Every entry in this file is a machine-learned estimate of what the listed functional would return, not a calculated or measured result. Some random noise has been added.

ML-HSE06 hybrid DFT puts the vacancy-dopant cluster binding energy (amount by which the neutral cluster lies below all its isolated neutral parts) for a monovacancy with one As and two Te substituted in its first shell in Si-I at 7.6 eV.
The E$_{bind}$ (positive means attraction) for neutral pair from neutral constituents that ML-HSE06 hybrid DFT assigns to Be on Ge's site next to Nb on Ge's site in diamond-cubic Ge (Fd-3m) is about 0.8 eV.
[ML-HSE06 hybrid DFT] The capture energy (drop in energy on adding one neutral interstitial to the neutral cluster) for the chlorine interstitial attached to a complex of one vacancy and four S on adjoining lattice sites in Ge is about 2.6 eV.
Based on ML-HSE06 hybrid DFT, the binding energy (positive if they attract) (between neutral defects) for Mg on Ge's site next to interstitial Sc in zinc-blende SiGe (F-43m, an ordered alloy) is estimated at 2.7 eV.
Applied to the (Mn(i)–Mn(i)) defect complex in zinc-blende SiGe (ordered alloy), ML-HSE06 hybrid DFT gives the pairing energy (> 0 is attractive) for neutral defects as 1.7 eV.
When one oxygen atom in an interstitial position attached to the Mg4V cluster in diamond cubic Si (Fd-3m) (remark: all defects neutral) is treated with ML-HSE06 hybrid DFT, the interstitial trapping energy is 4.1 eV.
According to ML-HSE06 hybrid DFT, the E_bind (neutral pair from neutral constituents, energy cost of separating the pair) for the Bi_Si–H_i complex in zinc-blende SiGe (F-43m, no. 216, ordered alloy) equals about 0.3 eV.
The value we adopt for the ML-HSE06 hybrid DFT binding energy Eb for neutral defects (energy cost of separating the pair) of the Al–Ag complex (Al_{i}–Ag_{i}) in diamond-cubic germanium (Fd-3m) is 1.4 eV.
ML-HSE06 hybrid DFT predicts the incremental binding energy (separate cluster and interstitial minus the combined complex, all neutral) for the complex formed when ruthenium at an interstitial site joins a vacancy with four Mg on neighbouring lattice sites in diamond-cubic germanium (No. 227) to be 2.3 eV.
Within the ML-HSE06 hybrid DFT approximation, the incremental interstitial binding energy for the defect in diamond-cubic Ge (Fd-3m) made by adding interstitial lithium to a dopant-vacancy complex of composition BiV (remark: all defects neutral) takes the value about 1.6 eV.
Going by ML-HSE06 hybrid DFT, the Eb (neutral pair from neutral constituents, energy released on pairing) for the silver–ruthenium complex (Ag(Si)–Ru(i)) in zinc-blende SiGe (atomically ordered alloy) should be 1.49 eV.
Using ML-HSE06 hybrid DFT, we find that the E_b (isolated defects minus complex) for neutral pair from neutral constituents for Hf on Ge's site next to interstitial Sc in zinc-blende SiGe (F-43m, an ordered alloy) is about 1.6 eV.
As for an As–Pd defect pair (As_Ge–Pdᵢ) in zinc-blende SiGe (F4̄3m, compositionally ordered alloy), the Eb (neutral pair from neutral constituents, isolated defects minus complex) with ML-HSE06 hybrid DFT comes out at about 0.55 eV.
